Properties predicted by machine learning

crystal	space group	case	method	remark	result
CaSeO4	Cmcm	interstitial O, in the growth that favours it most	ML-r²SCAN with HSE06 band edges	further charges may be stable	defect formation energy at mid-gap 3.01 eV
MgZnSi<sub>2</sub>As<sub>4</sub>	#82	substitutional aluminum on the zinc site	an ML model of the study of a defect (r²SCAN, against HSE06's band edges, with one trapped carrier's self-interaction removed)	further charges may be stable	mid-gap defect formation energy in the most favourable chemical-potential limit 0.26 eV